Properties predicted by machine learning:

Calculations on a (112)-oriented surface of Ir₃PdAl₄ [P4/mmm, tetragonal] with ML-DFT (r2SCAN) yield an E_vac − E_F of 4.99 eV.